Within ML-r²SCAN, Mg5Pd (space group C2/m) is found to have a bulk modulus of 50.4 GPa.